Machine-learning estimates, not calculations

Nb2GaC (0001) [P63/mmc] covered by ZrSiS (001) [P4/nmm] / estimated r²SCAN+rVV10 / work of separation: 2.75 J/m²
InSe (0001) [P63/mmc] covered by TaNi2 (110) [I4/mmm] / estimated r²SCAN+rVV10 (remark: this method failed a lab check: work of separation) / work of separation: 1.18 J/m²
Sb (0001) on top of K-terminated KMgF3 (001) / estimated r²SCAN+rVV10 (remark: this method failed a lab check: a work of adhesion's change between two substrates) / work of separation: 0.19 J/m²
Al (111) [Fm-3m] covered by MoP (10-11) [P-6m2] / estimated r²SCAN+rVV10 / work of separation: 3.07 J/m²
Ni2In3 (01-11) [P-3m1] covered by TaP (001) [I41md] / estimated r²SCAN+rVV10 / work of separation: 3.45 J/m²
Al (110) [Fm-3m] covered by ZrTe3 (001) [P21/m] / estimated r²SCAN+rVV10 / work of separation: 0.88 J/m²
Fm-3m LaBi(100) on Immm Na2PtO2(001) / estimated r²SCAN+rVV10 (remark: this method failed a lab check: work of separation) / work of separation: 0.99 J/m²
Cd (0001) on top of NbN (001) / estimated r²SCAN+rVV10 (remark: this method has passed no lab check, and failed one on pairs that react) / work of separation: 1.11 J/m²
Mg (0001) [P63/mmc] covered by HfSi2 (010) [Cmcm] / estimated r²SCAN+rVV10 / work of separation: 1.98 J/m²
Ti3Al (0001) [P63/mmc] covered by Zr3O (0001) [R-3c] / estimated r²SCAN+rVV10 / work of separation: 4.07 J/m²
Co (10-11) [P63/mmc] covered by NbAs (001) [I41md] / estimated r²SCAN+rVV10 / work of separation: 4.66 J/m²
PdSe2 (001) [Pbca] covered by LaP (100) [Fm-3m] / estimated r²SCAN+rVV10 / work of separation: 0.8 J/m²
Ca (100) [Fm-3m] covered by Cu (111) [Fm-3m] / estimated r²SCAN+rVV10 / work of separation: 2.1 J/m²
Mg2SiO4 (101) [Pnma] covered by BaHfN2 (001) [P4/nmm] / estimated r²SCAN+rVV10 / work of separation: 1.71 J/m²
Zr (0001) on top of MgWO4 (−111) / estimated r²SCAN+rVV10 (remark: this method failed a lab check: a work of adhesion's change between two substrates) / work of separation: 2.86 J/m²
Pt (111) on top of N-terminated tungsten carbide-structured TaN (10−12) / estimated r²SCAN+rVV10 (remark: this method has passed no lab check, and failed one on pairs that react) / work of separation: 2.54 J/m²
Pm-3m TiRu(100) on Fm-3m InTe(111) / estimated r²SCAN+rVV10 / work of separation: 2.56 J/m²
Fm-3m DyH2(110) on R-3m RbSmSe2(10-14) / estimated r²SCAN+rVV10 (remark: this method failed a lab check: work of separation) / work of separation: 0.88 J/m²
MoSe2 (0001) [P63/mmc] covered by Pb (111) [Fm-3m] / estimated r²SCAN+rVV10 (remark: this method failed a lab check: work of separation) / work of separation: 0.47 J/m²
V3Sb (110) [Pm-3n] covered by LaZn5 (11-21) [P6/mmm] / estimated r²SCAN+rVV10 / work of separation: 3.65 J/m²
TiO2 (101) [I41/amd] covered by YRh2 (110) [Fd-3m] / estimated r²SCAN+rVV10 (remark: this method failed a lab check: work of separation) / work of separation: 1.93 J/m²
Ga2O3 (01-12) [R-3c] covered by LuRh2 (110) [Fd-3m] / estimated r²SCAN+rVV10 (remark: this method failed a lab check: work of separation) / work of separation: 2.57 J/m²
CeO2 (111) [Fm-3m] covered by Ba3As2O8 (0001) [R-3m] / estimated r²SCAN+rVV10 / work of separation: 0.43 J/m²
Pd (111) on top of rutile-structured SiO2 (110) / estimated r²SCAN+rVV10 (remark: this method failed a lab check: a work of adhesion's change between two substrates) / work of separation: 0.92 J/m²
GaSb (100) [F-43m] covered by Cu2ZnGeTe4 (001) [I-4] / estimated r²SCAN+rVV10 / work of separation: 1.46 J/m²
C2/m TiO(001) on F-43m BP(110) / estimated r²SCAN+rVV10 (remark: this method failed a lab check: work of separation) / work of separation: 2.36 J/m²
WSe2 (0001) [P63/mmc] covered by Hf2Ge (101) [I4/mcm] / estimated r²SCAN+rVV10 (remark: this method failed a lab check: work of separation) / work of separation: 0.66 J/m²
Li (110) [Im-3m] covered by WSi2 (110) [I4/mmm] / estimated r²SCAN+rVV10 / work of separation: 2.03 J/m²
Ba (110) on top of LiNbO3 (11−20) / estimated r²SCAN+rVV10 (remark: this method failed a lab check: a work of adhesion's change between two substrates) / work of separation: 1.48 J/m²
Sn2S3 (101) [Pnma] covered by ZrMo2 (110) [Fd-3m] / estimated r²SCAN+rVV10 (remark: this method failed a lab check: work of separation) / work of separation: 3.11 J/m²
Ba2BiSbO6 (10-11) [R-3] covered by TaN (11-20) [P-6m2] / estimated r²SCAN+rVV10 (remark: this method failed a lab check: work of separation) / work of separation: 2.35 J/m²
P4/nmm HfSiS(001) on Pnnm FeP2(101) / estimated r²SCAN+rVV10 (remark: this method failed a lab check: work of separation) / work of separation: 0.89 J/m²